Q: What does ML-DFT-HSE06 give for K2Si3O6(O2) [Cmcm]?
A: The ε(0) is 5.36.

Q: What does ML-DFT-r2SCAN give for a Hf9B12Bi4(11-20) slab [P-62m]?
A: The WF is 4.00 eV.

Task: estimate the ML-r2SCAN+rVV10 result for amorphous Al0.39Ba0.39Hf0.22O1.415 (remark: a learned potential made the glass).
Answer: formation energy per atom (E_form) -3.36 eV atom⁻¹

Q: What does ML-DFT-r2SCAN give for RaScMn3BO7 [P-1]?
A: The predicted energy gap is 1.83 eV.

Q: What does ML-DFT-r2SCAN give for BaYIO6 [P312] (remark: without LO-TO splitting)?
A: The top zone-centre optical mode is 681 cm-1.

Task: estimate the ML-r2SCAN on a learned potential's paths result for O vacancy hopping in La7Nb3W4O30 [P-1] (ion charge: -2, path: the easiest).
Answer: E_mig 0.88 eV

Q: What does ML-r2SCAN+U give for ScCoO3 [Cmce]?
A: The optical permittivity ε_opt is 6.17.

Q: What does ML-r2SCAN+rVV10 give for a Ba11In2AgAs4P5(010) slab [P-1] (from the bulk band edges)?
A: The IP is 2.95 eV.

Q: What does ML-r2SCAN+rVV10 give for a LiYSi(211) slab [P4/nmm]?
A: The WF is 3.30 eV.

Q: What does ML-DFT-r2SCAN give for TiInNi9Se10 [P-6m2]?
A: The ħω_p is 1.87 eV.

Task: estimate the ML-r2SCAN with HSE06 band edges result for substitutional C on the O site in LaVO2 [R-3m] (remark: further charges may be stable).
Answer: E(+/0) - E_VBM 0.41 eV

Q: What does ML-r2SCAN+rVV10 give for amorphous Al42Y34Zr24 oxide (remark: a learned potential made the glass)?
A: The formation energy per atom (E_form) is -3.57 eV atom⁻¹.